At the ML-r2SCAN meta-GGA level, Co–Ta–Ti amorphous alloy (68 at.% Co, 22 at.% Ta and 10 at.% Ti) (remark: a learned potential made the glass) shows a formation energy relative to the pure elements of 0.0 eV atom⁻¹.

According to ML-r2SCAN meta-GGA, Ho7InS5 (Cmcm) has a Drude plasma energy ħΩ_p of 2.7 eV.